Surrogate-model predictions

1. wurtzite BeO [P63mc], C on O's site next to C on O's site: estimated HSE06 (remark: shallow levels aren't counted) transition level above valence band (+4/+2) 1.03 eV
2. bixbyite Y2O3, B substituting for Y with Zr at a site normally held by Y as its nearest neighbour: surrogate HSE06 (remark: shallow levels aren't counted) position of the -1/-2 level above the VBM 5.45 eV
3. baddeleyite-type HfO2, interstitial Li next to interstitial O: estimated HSE06 fixed-charge binding energy (q = +2) -0.06 eV
4. 4H-SiC [P63mc], Ag_Si-F_i pair: surrogate HSE06 binding energy (positive if they attract) (Ag_Si(-2) + F_i(-1) → Ag_Si–F_i(-3)) -0.16 eV
5. fluorite CaF2, Si on Ca's site next to Y on Ca's site: ML-estimated HSE06 (remark: shallow levels aren't counted) +1/-1 level relative to the VBM 7.99 eV
6. ZrO2 [P21/c], interstitial iron diffusion, monoclinic, charge +2: ML-predicted HSE06 activation energy for migration 3.24 eV
7. wurtzite GaN, one Cu atom in an interstitial position and the N vacancy side by side: estimated HSE06 reaction energy gain for v_N(+1) + Cu_i(+1) → v_N–Cu_i(+2) 0.65 eV
8. zinc-blende GaAs [F-43m], interstitial H atom immediately neighbouring an extra Cu atom between lattice sites: ML-HSE06 energy gain upon Cu_i(+1) + H_i(+1) → Cu_i–H_i(+2) -0.12 eV
9. HfZrO4 [Pc], complex of iodine replacing an oxygen atom and lithium in place of one zirconium atom, an ordered alloy: ML-estimated HSE06 fixed-charge binding energy (q = +3) 3.8 eV
10. wurtzite ZnO, 1NN complex of substitutional S on the O site with substitutional Mn on the Zn site: surrogate HSE06 binding energy (positive if they attract) (Mn_Zn(+1) + S_O(0) → Mn_Zn–S_O(+1)) 0.3 eV
11. monoclinic Ga2O3, O_Ga-V_O complex: ML-HSE06 (remark: shallow levels aren't counted) ε(-1/-2) referenced to the valence band edge 3.92 eV
12. diamond, nearest-neighbour configuration of the Ag_C substitutional defect and Mg occupying one C site: surrogate HSE06 binding energy of the complex formed via Ag_C(0) + Mg_C(+1) → Ag_C–Mg_C(+1) 7.55 eV